A fitted model's guesses for real and hypothetical materials:

We ran ML-r²SCAN on a dilute Mn solute in Ni (Fm-3m) and found that its enthalpy of dissolution of the solute from its elemental form is -0.43 eV. When amorphous (HfO2)0.635(SrO)0.323(Al2O3)0.042 is calculated with ML-r²SCAN+rVV10 (remark: a learned potential made the glass), the formation energy per atom (E_form) is -3.59 eV atom⁻¹. When a film of cubic C(100) on orthorhombic LaRhO3(110) is calculated with ML-r²SCAN+rVV10 with HSE06 band edges, the ΔEv (film relative to the substrate) is 0.04 eV. We ran ML-r²SCAN on monoclinic Y2Ti3Ge4 (P21/c) and found that its predicted VBM–CBM gap is 0.00 eV. When a pair of Pb_Sc and Sc_Pb antisite defects in cubic Sc4Pb3 (I-43d) (charge: 0) is calculated with ML-r²SCAN, the total energy change on exchanging the positions of two nearby atoms is 3.59 eV. When tetragonal In2AlSb3 (I-4m2) is calculated with ML-r²SCAN+rVV10, the isotope-pure κph at T = 300 K, averaged over directions (BTE, r2SCAN) is 11.8 W m⁻¹ K⁻¹. When monoclinic PtMn2AlO6 (C2/c) is calculated with ML-r²SCAN+U, the predicted VBM–CBM gap is 0.57 eV. We ran ML-r²SCAN on a dilute solid solution of copper in omega-phase Ti and found that its enthalpy of dissolution of the solute from its elemental form is 0.43 eV. When Li(i) diffusion in monoclinic LiZnGaSe3 (Cm) (ion charge: 1, path: the easiest) is calculated with ML-r²SCAN+rVV10 on a learned potential's paths, the diffusion barrier is 0.36 eV. When rhombohedral Pt3Ga2 (R-3m) is calculated with ML-r²SCAN, from the Fermi surface, the mean free-carrier plasma frequency ωpl is 6.00 eV. We ran ML-r²SCAN on Sr and Y on each other's sites in Sr2Y2O5 (Pnma) (charge: 0) and found that its total energy change on exchanging the positions of two nearby atoms is 1.11 eV. We ran ML-r²SCAN on Sr2B4MgSn3 (P-4m2) and found that its shear modulus is 44.9 GPa. When Fe51Ta17B32 glass is calculated with ML-r²SCAN (remark: a learned potential made the glass), the formation energy per atom (E_form) is -0.07 eV atom⁻¹. When P4/nmm LaOF(101) on Pnma Ca2SiO4(010) is calculated with ML-r²SCAN+rVV10 (remark: this method failed a lab check), the work per unit area to separate the interface into two free surfaces is 1.25 J/m2. When a film of La3Ta on a-Al2O3, interfacial oxygen 4.5 nm⁻² is calculated with ML-r²SCAN (remark: a learned potential made the glass), the unrelaxed work of separation is 3.02 J/m2. We ran ML-r²SCAN on monoclinic Sc6SbSe2S3 (C2/m) and found that its predicted VBM–CBM gap is 0.00 eV. We ran ML-r²SCAN+rVV10 on single-layer SnO/Zn(0001) and found that its unrelaxed work of separation W_sep is 0.40 J/m2. When the tetragonal La2CdS4(211) surface (I-42d) (from the bulk band edges) is calculated with ML-r²SCAN+rVV10, the VBM depth below vacuum is 5.56 eV. When the tetragonal Nb3In2(310) surface (P4/mbm) is calculated with ML-r²SCAN, the electron work function is 4.24 eV. We ran ML-r²SCAN+rVV10 with HSE06 band edges on tetragonal Ti5Se4(100)/orthorhombic Zn2SnO4(100) [spinel (110)] (remark: this method failed a lab check) and found that its n-SBH is -0.08 eV. We ran ML-r²SCAN on monoclinic Y2CuSi3 (C2/m) and found that its bulk modulus B0 is 104 GPa. We ran ML-r²SCAN+U on rhombohedral Ba2La2ZnTe2O12 (R-3) and found that its electron band mass is 0.55 m_0. When a neutral V(Na) center in tetragonal NaTlHgF6 (P42nm) (μ_Na at the Na-rich limit) is calculated with ML-r²SCAN, the E_form is 6.33 eV. We ran ML-r²SCAN+rVV10 with HSE06 band edges on B on Sb's site in GaSb (F-43m) (remark: further charges may be stable) and found that its (-1/0) defect level above the top of the valence band is 0.03 eV.